Within ML-r2SCAN meta-GGA, monoclinic VGa5 (P2/c) is found to have an estimated Eg of 0.0 eV.
hexagonal KGa5 (P6/mmm) was studied in ML-r2SCAN meta-GGA, where its estimated Eg equals 0.0 eV.
Within ML-r²SCAN with HSE06 band edges, Mg on Al's site in SrLa2Al2O7 (I4/mmm) (remark: further charges may be stable) is found to have an acceptor ionization energy (0/-) of 0.8 eV.
rhombohedral KHoTe2 (R-3m) was studied in ML-r²SCAN+rVV10, where its electron effective mass equals 0.5 mₑ.
The (103) surface of LaWC2 (Pnma) was studied in ML-r2SCAN meta-GGA, where its E_surf equals 1.5 J m-2.
Within ML-r2SCAN meta-GGA, the Al–Zr antisite pair in rhombohedral Tb4ZrAl15 (R-3m) (charge: 0) is found to have an antisite pair formation energy (nearby sites) of 1.9 eV.
Within ML-HSE06 + SOC, the InGaAs (12.5% In)–Hg0.125Zn0.3125Mg0.5625S0.125Se0.875 heterointerface grown on AlAs0.625P0.375(001) (remark: this method failed a lab check) is found to have a band offset VBM(first layer) − VBM(second layer) of 1.3 eV.
Within ML-r²SCAN+rVV10, Hf2SiPbSeS (P4mm) is found to have a bulk modulus K of 88 GPa.
Within ML-r2SCAN meta-GGA, triclinic Ca2VSb2PO12 (P-1) is found to have an estimated Eg of 2.7 eV.
Within ML-r²SCAN+rVV10, rhombohedral CeSnPN (R-3m) (T = 300 K) is found to have a lattice thermal conductivity κ_pure of isotopically pure material of 9 W/(m·K).
a-Pb21Se54S25 (at.%) was studied in ML-r²SCAN with HSE06's shift (remark: a learned potential made the glass; this method failed a lab check), where its estimated Tauc gap equals 1.2 eV.
Within an ML model of a learned potential, amorphous S25Se24Sb51 is found to have a mass per unit volume of 5.0 g/cm³.
Within ML-r²SCAN+rVV10, cubic LuMg(100) on top of trigonal Ta2C(0001) (remark: this method failed a lab check) is found to have a W_sep of 3.3 J m-2.
Fe and Ti on each other's sites in FeTi2O2(AsO4)2 (P21/c) (charge: 0) was studied in ML-r²SCAN+U, where its antisite pair formation energy (nearby sites) equals 1.0 eV.
monoclinic Y4FeSb(001) surface (C2/c) was studied in an ML model of the study of adsorption in HSE06+D4 (starting from r²SCAN's structures), where its F adsorption energy (HSE06+D4) equals -3.3 eV.
The (0001) surface of ZrNi8Au3 (R3m) was studied in ML-r2SCAN meta-GGA, where its E_surf equals 1.4 J m-2.
tetragonal KInGe4Se8S2(110) surface (I-4) (from the bulk band edges) was studied in ML-r²SCAN+rVV10, where its IP equals 6.2 eV.
Within ML-r²SCAN+rVV10, a-(TeO2)0.46(CaO)0.31(PbO)0.23 (remark: a learned potential made the glass) is found to have an E-modulus of 39 GPa.
The F(S) defect in triclinic CuHgZn2InS5 (P1) was studied in ML-r²SCAN with HSE06 band edges (remark: further charges may be stable), where its acceptor ionization energy (0/-) equals 1.3 eV.
Within ML-r2SCAN meta-GGA, trigonal BaSr2MgSi2O8(10-10) surface (P-3m1) (from the bulk band edges) is found to have an IP of 4.3 eV.
Within ML-r2SCAN meta-GGA, a-(SiO2)0.642(HfO2)0.305(Y2O3)0.053 (remark: a learned potential made the glass) is found to have an estimated gap with tail states of 4.5 eV.
Within ML-r2SCAN meta-GGA, Ca2AuGa6 (R-3m) is found to have a Drude plasma frequency of 5.3 eV.
Within ML-r2SCAN meta-GGA, tetragonal Li2MnGe (I4/mmm) is found to have a bulk modulus K of 48 GPa.
triclinic MnC12N4H8S2Br2 (P-1) was studied in ML-r²SCAN+rVV10, where its electron effective mass equals 5 mₑ.
rhombohedral HfMgF6 (R-3m) was studied in ML-r²SCAN+U and HSE06, where its high-frequency dielectric constant ε∞ equals 1.9.
Within an ML model of a dielectric-dependent hybrid + SOC, the Sr0.5Pb0.5Sn0.75Ti0.25O3–SrSnO3 heterointerface grown on BaTiO3(001) (remark: this method failed a lab check) is found to have a band offset VBM(first layer) − VBM(second layer) of 1.4 eV.
Within ML-r2SCAN meta-GGA, tetragonal CaLa2Ni3 (I41/a) is found to have an estimated Eg of 0.0 eV.
tetragonal Ca12HgO13 (I4/m) was studied in ML-r2SCAN meta-GGA, where its formation enthalpy equals -3.0 eV per atom.
a VPt3/α-Ga2O3(0001) stack was studied in ML-r²SCAN with HSE06 band edges (remark: this method failed a lab check), where its electron Schottky barrier equals 1.0 eV.
Within ML-r²SCAN+rVV10, rhombohedral BaPb4S5 (R3) is found to have a bulk modulus K of 44 GPa.
Within ML-r2SCAN meta-GGA, monoclinic yttrium cyanamide (Y2(CN2)3) (C2/m) is found to have a direction-averaged phonon thermal conductivity of the isotopically pure crystal at 300 K from the Boltzmann transport equation with r2SCAN of 10 W/(m·K).
The V(Te) defect in tetragonal BaTe3O8 (P42/m) (Δμ at the growth limit of lowest defect ΔHf) was studied in ML-r²SCAN with HSE06 band edges (remark: further charges may be stable), where its E_form (EF at midgap) equals 4.3 eV.